MgGeSb2 (I-42d) by ML-r2SCAN+rVV10 -> 44 component of the elastic stiffness tensor in Voigt notation 27.9 GPa
Na2CaGa3Au intermetallic (P1, triclinic) by ML-DFT-r2SCAN -> imaginary part of the dielectric constant due to interband transitions at 1.5 eV 23.1
Ca2AgFeO3Se (P4/nmm) by ML-DFT-HSE06 -> refractive index n 2.37
rubidium silver copper fluoride Rb2AgCuF6 (I4/mmm, tetragonal) by ML-r2SCAN+U -> max. atomic-sphere spin moment ms 0.93 Bohr magnetons